Calculated results with some random noise added

approximate HSE06 hybrid DFT gives Nb_Hf–Va_O in monoclinic hafnium oxide a pair binding energy (> 0 is attractive) for neutral pair from neutral constituents of 0.62 eV.